Output of a DFT surrogate

ML-r²SCAN+rVV10 gives a hexagonal ZnS (0001)A/orthorhombic PbBr2 (100) stack an interface dipole potential step ΔV of -0.2 eV. ML-r²SCAN+rVV10 gives a cubic ScAuSn (100)/tetragonal GeO2 (100) stack an interface dipole potential step ΔV of -1.8 eV. ML-r²SCAN+rVV10 predicts that R-3m KNdTe2(0001) on R-3m KNdS2(10-14) has an interface dipole potential step ΔV of -1.1 eV. ML-r²SCAN+rVV10 predicts that a tetragonal CdZnTe2 (100) [zincblende (110)]/tetragonal HfO2 (001) stack, coincidence cell 2 has an interface dipole potential step ΔV of -0.1 eV. ML-r²SCAN+rVV10 gives a cubic Rb2Te (111)/orthorhombic CuSbS2 (001) stack an interface dipole potential step ΔV of -1.8 eV. ML-r²SCAN+rVV10 predicts that F-43m NbFeSb(110) on I4/mmm Dy2O2S(103) has an interface dipole potential step ΔV of 1.0 eV. ML-r²SCAN+rVV10 predicts that a β-K2SO4 (001)/tetragonal YPO4 (100) stack has an interface dipole potential step ΔV of -2.3 eV. ML-r²SCAN+rVV10 gives a body-centered tetragonal In (101)/cubic SrTiO3 (100) stack, coincidence cell 2 an interface dipole potential step ΔV of 0.1 eV. ML-r²SCAN+rVV10 gives a cubic TiN (100)/orthorhombic Cd2GeAs4 (001) stack an interface dipole potential step ΔV of -1.7 eV. ML-r²SCAN+rVV10 predicts that a fcc Ag (111)/orthorhombic GeS (001) stack has an interface dipole potential step ΔV of 0.2 eV. ML-r²SCAN+rVV10 predicts that a rhombohedral LaCuO2 (01-12)/cubic AlAs (100) stack, coincidence cell 2 has an interface dipole potential step ΔV of -2.1 eV. ML-r²SCAN+rVV10 predicts that a L12 NbRh3 (100)/4H-CdBr2 (0001) [4H polytype] stack has an interface dipole potential step ΔV of 0.6 eV.